compound; theory; remark; estimated band gap excluding tail states [eV]
glassy Se-Si-Ge-Sb (14 at.% Si, 14 at.% Ge and 5 at.% Sb, balance Se); ML-r2SCAN+D3; a learned potential made the glass; 1.92